# ML estimates for known or invented materials (not simulated directly)

CuGeSe₄ [C2/m]; ML-r2SCAN+rVV10; optical dielectric constant (imaginary part, 633 nm) 15
BaMg₂LaAu [P4/mmm]; ML-r2SCAN; optical dielectric constant (imaginary part, 633 nm) 16
Cr8Ti4Se3S [R-3m]; ML-r2SCAN+rVV10; optical dielectric constant (imaginary part, 633 nm) 22
Ca₂Al₂Ga₂C [C2/m]; ML-r2SCAN; optical dielectric constant (imaginary part, 633 nm) 23
Al₈In₂As [P4/mmm]; ML-r2SCAN; optical dielectric constant (imaginary part, 633 nm) 32
Ba₂Pd₅Si₃ [Ibam]; ML-r2SCAN; optical dielectric constant (imaginary part, 633 nm) 12
TaPtTi [P-62m]; ML-r2SCAN; optical dielectric constant (imaginary part, 633 nm) 30
Sr₂AlGa₅ [Cmcm]; ML-r2SCAN; optical dielectric constant (imaginary part, 633 nm) 26
BaScSn4GeRh4 [P6/mmm]; ML-r2SCAN; optical dielectric constant (imaginary part, 633 nm) 18
Mg2MnAg [Fm-3m]; ML-r2SCAN; optical dielectric constant (imaginary part, 633 nm) 13
Bi₂TiPt [R-3m]; ML-r2SCAN; optical dielectric constant (imaginary part, 633 nm) 25
Ce₅Mg₅Pd₃Pt₂ [Pm]; ML-r2SCAN; optical dielectric constant (imaginary part, 633 nm) 16
CaAu₂Ge₂ [P4/nmm]; ML-r2SCAN; optical dielectric constant (imaginary part, 633 nm) 11
Ga5Ge2Bi [P1]; ML-r2SCAN; optical dielectric constant (imaginary part, 633 nm) 35
Hf₆AlGa [P4/mmm]; ML-r2SCAN; optical dielectric constant (imaginary part, 633 nm) 25
Mn₃Rh₄Ga [I4/mmm]; ML-r2SCAN; optical dielectric constant (imaginary part, 633 nm) 22